Values estimated by a neural network for materials that may not exist (not simulated directly).

Ti<sub>7</sub>Mn<sub>8</sub>GeO<sub>24</sub> (I-42d), indium atom occupying a manganese lattice site by ML-r²SCAN+rVV10 with HSE06 band edges (remark: further charges may be stable) => transition level above valence band (0/-1) 2.82 eV
amorphous In33Zn25Zr25Sn17 oxide by ML-r²SCAN+rVV10 (remark: a learned potential made the glass) => formation energy -2.26 eV/atom
Y–Si–Sc–O glass (19 at.% Y, 14.1 at.% Si, 4.1 at.% Sc and 62.8 at.% O) by ML-r2SCAN (remark: a learned potential made the glass) => formation energy -3.47 eV/atom
Lu<sub>2</sub>NiSi<sub>6</sub> (C2/m), neutral lutetium vacancy, Lu-rich conditions by ML-r2SCAN => formation energy 3.97 eV
C<sub>4</sub>H<sub>6</sub>PdO<sub>5</sub> (Pmn2<sub>1</sub>) by ML-HSE06 => electronic permittivity 2.64
TiS<sub>3</sub> monolayer/WSi<sub>2</sub>(110) by ML-r²SCAN+rVV10 with HSE06 band edges (remark: this method failed a lab check) => electron barrier 0.14 eV
GeSi<sub>2</sub>Te<sub>6</sub> (C2/c) by ML-r²SCAN+rVV10 => electron effective mass 0.48 electron masses
Cu2ZnSiTeO3 (Cm), (010) surface by an ML model of the study of adsorption in HSE06 (starting from r²SCAN's structures) => adsorption energy of S by HSE06 -0.01 eV
Ta<sub>2</sub>Si–F-terminated diamond(111) interface by ML-r²SCAN with HSE06 band edges (remark: this method failed a lab check) => electron barrier 0.63 eV
Mg4V3O7 (C2/m), (100) surface by ML-r2SCAN => surface energy 1.20 J/m²
AlTiW glass (atomic ratio Al:Ti:W = 50:32:18) by ML-r2SCAN (remark: a learned potential made the glass) => formation energy -0.10 eV/atom
CrIr/Al<sub>2</sub>O<sub>3</sub> interface, with 7 O/nm² at the interface by ML-r2SCAN (remark: a learned potential made the glass; this method failed a lab check) => effective work function 5.75 eV
HgGa<sub>2</sub>Se<sub>4</sub> (I-4) by ML-r2SCAN (remark: without LO-TO splitting) => highest zone-center phonon 253 cm⁻¹
KAuThTe<sub>3</sub> (Cmcm) by ML-r²SCAN+rVV10 => bulk modulus 27.1 GPa
Ga<sub>8</sub>CuAg<sub>7</sub>B<sub>7</sub>C (P2<sub>1</sub>/m) by ML-r2SCAN => shear modulus 51 GPa
WC(10-10) deposited on HgAgP(10-10) [P-62m] by ML-r²SCAN+rVV10 (remark: this method failed a lab check) => work of separation 2.15 J/m²
TbAuAl<sub>2</sub> (Cmcm), interstitial aluminum diffusion, path: the easiest by ML-r²SCAN on a learned potential's paths => migration barrier 0.58 eV
Al–Sc–Hf–O glass (27 at.% Al, 7.4 at.% Sc, 4.7 at.% Hf and 60.9 at.% O) by ML-r²SCAN+rVV10 (remark: a learned potential made the glass) => density 4.26 g/cm³
Y<sub>2</sub>Rh<sub>2</sub>Si (C2/c) by ML-r2SCAN => shear modulus 34.0 GPa
amorphous Al42Sc38Si20 oxide by an ML model of a learned potential => density 3.12 g/cm³
B<sub>6</sub>AsP<sub>5</sub> (P3m1), boron vacancy, under the most favorable growth conditions for the defect by ML-r²SCAN with HSE06 band edges (remark: further charges may be stable) => formation energy with Fermi level in mid gap 3.09 eV
C19H20O (Cmc21), N on O's site by ML-HSE06 (remark: further charges may be stable) => transition level above valence band (0/-1) 2.72 eV
At3F2Cl (C2/c) by ML-r²SCAN+rVV10 => electron effective mass 0.84 electron masses
Sc<sub>2</sub>O<sub>3</sub>/Ge stack by ML-r²SCAN with hybrid band edges (remark: a learned potential made the glass; this method failed a lab check) => electron barrier 2.59 eV
AgRe<sub>2</sub>O<sub>4</sub>F<sub>7</sub> in bilayer form by ML-r²SCAN+rVV10 (remark: this method failed a lab check) => work of separation 0.306 J/m²
Bi<sub>2</sub>Sc<sub>3</sub>O<sub>7</sub> (20-3) (C2/m) by ML-PBEsol => work function 3.86 eV
Y<sub>2</sub>AlN<sub>3</sub> (Cmc2<sub>1</sub>) by ML-r²SCANh => electronic permittivity 5.64
AuIr3 (P63/mmc), (30-31) surface by ML-r2SCAN => work function 5.40 eV
ZrFe<sub>6</sub>Ge (R-3m) by ML-r2SCAN => shear modulus 56 GPa
amorphous Al0.8Ba0.2O1.4 on SiGe by ML-r²SCAN with hybrid band edges (remark: a learned potential made the glass; this method failed a lab check) => electron barrier 2.19 eV
RbHf<sub>6</sub>(CN<sub>2</sub>)<sub>2</sub>F<sub>21</sub> (C2/m) by ML-r²SCANh => electronic permittivity 2.34
Sr–Ba–B–O glass (18.5 at.% Sr, 18.5 at.% Ba, 10.4 at.% B and 52.6 at.% O) by ML-r²SCAN+rVV10 (remark: a learned potential made the glass) => formation energy -2.93 eV/atom